# Learned estimates of DFT results for materials that may not exist (not calculations)

At the ML-r2SCAN+rVV10 level, monoclinic C14H18O8 [P2_1] shows an electron band mass of 8.0 m_e.
According to ML-r2SCAN+U, Na2MgMnF6 [P21/c] has an electron band mass of 0.54 m_e.